# Predictions of a model fitted to DFT for known or invented materials (not calculations)

- tetragonal HfSi2Ta2 (P4/mbm, no. 127), Hf–Ta exchange defect, charge: 0: ML-r²SCAN formation energy of a close antisite pair 0.29 eV
- monoclinic Ga2Mg8Ru (C2/m, no. 12): ML-r²SCAN predicted electronic band gap 0.00 eV